Q: What does ML-r²SCAN+rVV10 give for the CdCN₂(112̄0) [R3̄m]/InGaAs₂(112) [P4̄m2] [zincblende (110)] interface (remark: this method failed a lab check)?
A: The work of separation (WoS) is 0.81 J/m^2.

Task: estimate the ML-r²SCAN+rVV10 result for P63/mmc C(0001) on P42/mnm SnO2(101) (remark: this method failed a lab check).
Answer: work of separation (WoS) 0.38 J/m^2

Q: What does ML-r²SCAN+rVV10 give for the MnF₂(100) [P4₂/mnm]/Al₄C₃(0001) [R3̄m] interface (remark: this method failed a lab check)?
A: The work of separation (WoS) is 0.79 J/m^2.

Q: What does ML-r²SCAN+rVV10 give for P42/mnm TaO2(101) on Pmn21 Te2SO7(110) (remark: this method failed a lab check)?
A: The work of separation (WoS) is 1.83 J/m^2.

Task: estimate the ML-r²SCAN+rVV10 result for the Cu₃Sn(001) [Pmmn]/NbBO₄(110) [I4₁/amd] interface (remark: this method failed a lab check).
Answer: work of separation (WoS) 0.68 J/m^2

Q: What does ML-r²SCAN+rVV10 give for the Na₂HgO₂(001) [I4/mmm]/SrTiO₃(100) [Pm3̄m] interface (remark: this method failed a lab check)?
A: The work of separation (WoS) is 1.27 J/m^2.

Q: What does ML-r²SCAN+rVV10 give for the LiCl(100) [Fm3̄m]/GaP(110) [F4̄3m] interface (remark: this method failed a lab check)?
A: The work of separation (WoS) is 0.27 J/m^2.

Q: What does ML-r²SCAN+rVV10 give for the InN(0001)A [P6₃mc]/ZnAl₂Se₄(100) [I4̄] interface (remark: this method failed a lab check)?
A: The work of separation (WoS) is 1.62 J/m^2.

Q: What does ML-r²SCAN+rVV10 give for the Ti₃Al(0001) [P6₃/mmc]/SrCeN₂(101̄4) [R3̄m] interface (remark: this method failed a lab check)?
A: The work of separation (WoS) is 2.52 J/m^2.

Q: What does ML-r²SCAN+rVV10 give for Pm-3m LuMg(110) on Pm-3m NiAl(110) (remark: this method failed a lab check)?
A: The work of separation (WoS) is 2.93 J/m^2.

Task: estimate the ML-r²SCAN+rVV10 result for the VB₂(101̄1) [P6/mmm]/SiGe(110) [F4̄3m] interface (remark: this method failed a lab check).
Answer: work of separation (WoS) 2.19 J/m^2

Task: estimate the ML-r²SCAN+rVV10 result for Fm-3m Mg2Ge(110) on Pna21 BiInO3(010) (remark: this method failed a lab check).
Answer: work of separation (WoS) 2.01 J/m^2

Task: estimate the ML-r²SCAN+rVV10 result for R-3m NiBr2(0001) on F-43m CdSe(110) (remark: this method failed a lab check).
Answer: work of separation (WoS) 0.19 J/m^2

Task: estimate the ML-r²SCAN+rVV10 result for P4/nmm PbClF(001) on I41/a BaWO4(001) (remark: this method failed a lab check).
Answer: work of separation (WoS) 0.59 J/m^2

Task: estimate the ML-r²SCAN+rVV10 result for P63/mmc V2AlC(0001) on P4/nmm ZrSiS(001) (remark: this method failed a lab check).
Answer: work of separation (WoS) 2.94 J/m^2

Task: estimate the ML-r²SCAN+rVV10 result for the AlF₃(101̄1) [R3̄c]/LuFeO₃(112̄0) [R3c] interface (remark: this method failed a lab check).
Answer: work of separation (WoS) 2.16 J/m^2

Task: estimate the ML-r²SCAN+rVV10 result for the Cr₅B₃(112) [I4/mcm]/LaTe(100) [Fm3̄m] interface (remark: this method failed a lab check).
Answer: work of separation (WoS) 2.41 J/m^2

Task: estimate the ML-r²SCAN+rVV10 result for the Si₃Ge(112) [P4̄m2] [diamond structure (110)]/Ta₃B₂(111) [P4/mbm] interface, fit 3 (remark: this method failed a lab check).
Answer: work of separation (WoS) 3.80 J/m^2

Task: estimate the ML-r²SCAN+rVV10 result for the NbRh₃(111) [Pm3̄m]/MgB(010) [Cmcm] interface (remark: this method failed a lab check).
Answer: work of separation (WoS) 3.40 J/m^2

Task: estimate the ML-r²SCAN+rVV10 result for the TiSi(110) [Pnma]/RbLaO₂(0001) [R3̄m] interface (remark: this method failed a lab check).
Answer: work of separation (WoS) 0.34 J/m^2

Q: What does ML-r²SCAN+rVV10 give for Fm-3m Ag(100) on P63/mmc MoSe2(0001) (remark: this method failed a lab check)?
A: The work of separation (WoS) is 0.76 J/m^2.

Q: What does ML-r²SCAN+rVV10 give for the Li(110) [Im3̄m]/YPt₂(110) [Fd3̄m] interface (remark: this method failed a lab check)?
A: The work of separation (WoS) is 2.41 J/m^2.

Task: estimate the ML-r²SCAN+rVV10 result for the Ca₂SiO₄(110) [Pnma]/MgGeN₂(100) [Pna2₁] interface, fit 3 (remark: this method failed a lab check).
Answer: work of separation (WoS) 1.49 J/m^2

Q: What does ML-r²SCAN+rVV10 give for Fm-3m MgSe(100) on F-43m GaSb(110) (remark: this method failed a lab check)?
A: The work of separation (WoS) is 0.30 J/m^2.

Task: estimate the ML-r²SCAN+rVV10 result for the SrPd₅(112̄1) [P6/mmm]/ZnWO₄(010) [P2/c] interface (remark: this method failed a lab check).
Answer: work of separation (WoS) 1.17 J/m^2

Q: What does ML-r²SCAN+rVV10 give for the Ti₂Se(100) [Pnnm]/Yb(100) [Fm3̄m] interface (remark: this method failed a lab check)?
A: The work of separation (WoS) is 1.91 J/m^2.

Q: What does ML-r²SCAN+rVV10 give for Pm-3m FeNi3(100) on Pnma SrTa2O6(100) (remark: this method failed a lab check)?
A: The work of separation (WoS) is 1.24 J/m^2.

Task: estimate the ML-r²SCAN+rVV10 result for Pm-3n Nb3Pt(110) on R-3m RbLaO2(10-14) (remark: this method failed a lab check).
Answer: work of separation (WoS) 1.80 J/m^2

Q: What does ML-r²SCAN+rVV10 give for the BeSe(111)A [F4̄3m]/HfS₂(0001) [P3̄m1] interface (remark: this method failed a lab check)?
A: The work of separation (WoS) is 0.42 J/m^2.

Q: What does ML-r²SCAN+rVV10 give for the GaAs(100) [F4̄3m]/ZnO(112̄0) [P6₃mc] interface (remark: this method failed a lab check)?
A: The work of separation (WoS) is 1.50 J/m^2.

Q: What does ML-r²SCAN+rVV10 give for the Li₃N(101̄0) [P6/mmm]/SrO₂(001) [I4/mmm] interface (remark: this method failed a lab check)?
A: The work of separation (WoS) is 0.82 J/m^2.

Q: What does ML-r²SCAN+rVV10 give for the GaS(0001) [P6₃/mmc]/NdSe₂(100) [P2₁/c] interface (remark: this method failed a lab check)?
A: The work of separation (WoS) is 0.23 J/m^2.